compound & symmetry & functional & G [GPa] \\
\hline
Cu4Mg9Sm11 & Cmmm, #65 & ML-DFT-r2SCAN & 21.5 \\
MgCa2O3 & P-3m1, #164 & ML-DFT-r2SCAN & 87 \\